Estimates, from a fitted model

For each compound: ML-estimated total thermal conductivity [W/(cm K)]; ML-estimated melting temperature [K]; ML-estimated Debye temperature [K]
SnSiO$_3$ = 0.10 1144 360
Eu$_2$Mg$_8$Si$_5$ = 0.029 1386 410
Gd$_{0.03}$Y$_{0.97}$NbO$_4$ = 0.032 2062 470
platinum triiodide (PtI$_3$) = 0.013 664 120
Ca2Ti7O16 = 0.022 1901 610
KSc$_4$SbS$_8$ = 0.016 1491 310
PtRhSb (F$\bar{4}$3m, no. 216) = 0.15 1467 250
Ag$_4$Sb$_2$PdO$_6$ = 0.008 950 180
BaHo$_2$Se$_4$ = 0.014 1849 220
Rb$_2$K$_9$CdBi$_6$Cl$_{31}$ = 0.0040 774 160
InSbTe$_3$ = 0.0052 804 150
Ba0.25Sr0.75Cl2 (Fm-3m) = 0.011 1117 230
CoGeTe3 = 0.016 928 190
Nd$_{2.4}$Y$_{0.6}$Co$_5$O$_{12}$ (Ia$\bar{3}$d, no. 230) = 0.044 1895 490
CsYCdTe3 = 0.0071 1339 140
Eu$_3$InSb$_3$ = 0.011 1427 180